GaAs/Hg0.1875Zn0.8125S0.5Se0.5 heterojunction, strained to GaAs (001) by ML-HSE06+SOC (remark: this method failed a lab check) => valence band offset ΔE_v (positive if lower in the second layer) 0.91 eV
In0.5625Al0.1875Ga0.25P/Si heterojunction, strained to In0.1875Ga0.8125P (001) by ML-HSE06+SOC (remark: this method failed a lab check) => valence band offset ΔE_v (positive if lower in the second layer) -0.17 eV
ZnO/AlxGa1−xN (x = 0.5625) heterojunction, strained to GaN (0001) by ML-HSE06+SOC (remark: this method failed a lab check) => valence band offset ΔE_v (positive if lower in the second layer) 0.45 eV
GaAs/In0.4375Al0.375Ga0.1875As heterojunction, strained to ZnSe (110) by ML-HSE06+SOC (remark: this method failed a lab check) => valence band offset ΔE_v (positive if lower in the second layer) 0.00 eV
InAs1−xPx (x = 0.25)/Al0.0625Ga0.9375As0.0625Sb0.9375 heterojunction, strained to InP (001) by ML-HSE06+SOC (remark: this method failed a lab check) => valence band offset ΔE_v (positive if lower in the second layer) -0.75 eV
In0.4375Ga0.5625As0.6875P0.3125/GaAs on Si(110) by ML-HSE06+SOC (remark: this method failed a lab check) => valence band offset ΔE_v (positive if lower in the second layer) 0.04 eV
InAs1−xSbx (x = 0.1875)/AlSb heterojunction, strained to GaSb (001) by ML-HSE06+SOC (remark: this method failed a lab check) => valence band offset ΔE_v (positive if lower in the second layer) 0.01 eV
HgxMg1−xTe (x = 0.375)/HgxZn1−xTe (x = 0.625) heterojunction, strained to Hg0.625Zn0.375Te (001) by ML-HSE06+SOC (remark: this method failed a lab check) => valence band offset ΔE_v (positive if lower in the second layer) -0.49 eV
AlxGa1−xAs (x = 0.8125)/In0.3125Al0.6875As0.6875P0.3125 heterojunction, strained to In0.6875Al0.3125P (001) by ML-HSE06+SOC (remark: this method failed a lab check) => valence band offset ΔE_v (positive if lower in the second layer) 0.08 eV
In0.5Al0.5As0.5625P0.4375/InAs1−xPx (x = 0.375) heterojunction, strained to InP (110) by ML-HSE06+SOC (remark: this method failed a lab check) => valence band offset ΔE_v (positive if lower in the second layer) -0.36 eV
Ge1−xSnx (x = 0.03125)/Si heterojunction, strained to Ge (001) by ML-HSE06+SOC (remark: this method failed a lab check) => valence band offset ΔE_v (positive if lower in the second layer) 0.59 eV
InP/In0.25Al0.75As0.75Sb0.25 heterojunction, strained to GaSb (001) by ML-HSE06+SOC (remark: this method failed a lab check) => valence band offset ΔE_v (positive if lower in the second layer) -0.28 eV
In0.8125Ga0.1875As0.6875P0.3125/Si1−xGex (x = 0.1875) heterojunction, strained to InP (001) by ML-HSE06+SOC (remark: this method failed a lab check) => valence band offset ΔE_v (positive if lower in the second layer) -0.19 eV
Si1−xGex (x = 0.1875)/ZnSe heterojunction, strained to In0.35Ga0.65As (110) by ML-HSE06+SOC (remark: this method failed a lab check) => valence band offset ΔE_v (positive if lower in the second layer) 1.03 eV
GaAs/HgxMg1−xS (x = 0.3125) heterojunction, strained to GaP (001) by ML-HSE06+SOC (remark: this method failed a lab check) => valence band offset ΔE_v (positive if lower in the second layer) 1.68 eV
Zn0.5Mg0.5S0.375Se0.625/In0.125Al0.875P0.625Sb0.375 on GaAs(110) by ML-HSE06+SOC (remark: this method failed a lab check) => valence band offset ΔE_v (positive if lower in the second layer) -1.74 eV
Cd0.0625Mg0.9375Se0.6875Te0.3125/Al0.75Ga0.25As0.0625Sb0.9375 heterojunction, strained to GaSb (001) by ML-HSE06+SOC (remark: this method failed a lab check) => valence band offset ΔE_v (positive if lower in the second layer) -1.60 eV
In0.125Al0.5625Ga0.3125As/InxAl1−xP (x = 0.5625) heterojunction, strained to GaAs (001) by ML-HSE06+SOC (remark: this method failed a lab check) => valence band offset ΔE_v (positive if lower in the second layer) 0.46 eV
In0.75Ga0.25P/In0.375Al0.1875Ga0.4375As on GaAs0.8125P0.1875(110) by ML-HSE06+SOC (remark: this method failed a lab check) => valence band offset ΔE_v (positive if lower in the second layer) -0.43 eV
InxGa1−xAs (x = 0.3125)/GaAs1−xSbx (x = 0.8125) heterojunction, strained to GaAs (001) by ML-HSE06+SOC (remark: this method failed a lab check) => valence band offset ΔE_v (positive if lower in the second layer) -0.84 eV
Al0.875Ga0.125As0.625P0.375/MgS0.8125Se0.1875 on Al0.25Ga0.75As(001) by ML-HSE06+SOC (remark: this method failed a lab check) => valence band offset ΔE_v (positive if lower in the second layer) 1.90 eV
ZnxCd1−xSe (x = 0.375)/InAs1−xPx (x = 0.8125) heterojunction, strained to InP (110) by ML-HSE06+SOC (remark: this method failed a lab check) => valence band offset ΔE_v (positive if lower in the second layer) -0.50 eV
AlSb/In0.4375Ga0.5625As0.25Sb0.75 on GaSb(001) by ML-HSE06+SOC (remark: this method failed a lab check) => valence band offset ΔE_v (positive if lower in the second layer) -0.39 eV
AlAs0.375P0.625/Al0.5Ga0.5P on InP(110) by ML-HSE06+SOC (remark: this method failed a lab check) => valence band offset ΔE_v (positive if lower in the second layer) -0.15 eV